Formula	Symmetry	Method	Remark	Predicted minimum direct band gap [eV]
YSO₃(NO₃)	Cmcm, No. 63	ML-r²SCAN+rVV10	-	3.19
LaZnB₃O₇	Pc, No. 7	ML-DFT-HSE06	-	6.54
Li₂ZrZnTe₂O₂	Iba2, No. 45	ML-DFT-r2SCAN	-	1.36
AgCoO(SeO₃)	P2₁, No. 4	ML-r²SCAN+U+rVV10	-	2.02
FrCl₂	I4/mmm, No. 139	ML-DFT-HSE06	-	3.55
Ba₃RuO₆	C2/m, No. 12	ML-GW (G₀W₀@HSE06)	-	1.80
F₁₂H₁₅N₃S₂	Cc, No. 9	ML-DFT-HSE06	-	7.75
Nd2Gd2VZnH3O11	Pnma	ML-DFT-r2SCAN	4f levels left out	2.75
Se₁₃H₁₀N₂F₆Mo	P1̄, No. 2	ML-r²SCAN+rVV10	-	0.90
PrSc2N3	P3	ML-DFT-r2SCAN	4f levels left out	0.85
K4Ca4Te3SeICl3	P-3m1	ML-DFT-HSE06	-	3.51
K₃AgFeCl₆	R3̄c, No. 167	ML-r²SCAN+U+rVV10	-	3.01
Ra2Mo7O18	P-1	ML-DFT-r2SCAN	-	0.77
K₂ZrAs₂O₆	P3̄m1, No. 164	ML-DFT-HSE06	-	4.97
NiCr₃P₆Te₂O₂₄	P1, No. 1	ML-r²SCAN+U	-	1.33
CsRb₅Ru₂O₉	Pnma, No. 62	ML-DFT-r2SCAN	-	1.02
Cu3Y2USe6	C2/m	ML-DFT-HSE06	-	1.51
PrLu3Ti4O14	I4mm	ML-DFT-PBEsol	4f levels left out	2.59
BeGaBSe₄	I4̄, No. 82	ML-r²SCAN+rVV10	-	2.61
Sr₃Rh₂O₉	R3̄c, No. 167	ML-DFT-r2SCAN	-	0.92
ZrCrBiSeS₄	P4̄, No. 81	ML-r²SCAN+rVV10	-	0.96
C₁₃H₂₂Br₂O	C2, No. 5	ML-DFT-HSE06	-	5.23
Fr₂KDyI₆	Fm3̄m, No. 225	ML-DFT-HSE06	4f levels left out	4.49
H₂₃C₂₃N₅O₄	P1̄, No. 2	ML-DFT-HSE06	-	2.94